Predictions of a model fitted to DFT for materials that may not exist.

Compound  Functional  Remark  Band offset CBM(second layer) − CBM(first layer) [eV]
junction between AgTaO3 and LaGaO3, pseudomorphic on SrGeO3(001)  an ML model of a dielectric-dependent hybrid with spin–orbit coupling  this method failed a lab check  1.83
junction between β-Al1.25Ga0.75O3 and β-Al0.75In0.5Ga0.75O3, pseudomorphic on β-Al0.5Ga1.5O3(−201)  an ML model of a dielectric-dependent hybrid with spin–orbit coupling  this method failed a lab check  -0.94
junction between LaGaO3 and Sr0.5Ca0.5HfO3, pseudomorphic on SrTiO3(001)  an ML model of a dielectric-dependent hybrid with spin–orbit coupling  this method failed a lab check  0.38
junction between Ba0.5Pb0.5SnO3 and LaInO3, pseudomorphic on BiYO3(001)  an ML model of a dielectric-dependent hybrid with spin–orbit coupling  this method failed a lab check  1.94
junction between KTaO3 and AgTaO3, pseudomorphic on KNb0.5Sb0.5O3(001)  an ML model of a dielectric-dependent hybrid with spin–orbit coupling  this method failed a lab check  0.15
AgNbO3/KNb0.25Sb0.75O3 on KNbO3(001)  an ML model of a dielectric-dependent hybrid with spin–orbit coupling  this method failed a lab check  -0.34
junction between SrSn0.25Ti0.75O3 and Sr0.5Pb0.5HfO3, pseudomorphic on KTaO3(001)  an ML model of a dielectric-dependent hybrid with spin–orbit coupling  this method failed a lab check  0.95
junction between β-AlGaO3 and β-Al0.75In0.25GaO3, pseudomorphic on β-In0.25Ga1.75O3(010)  an ML model of a dielectric-dependent hybrid with spin–orbit coupling  this method failed a lab check  -0.50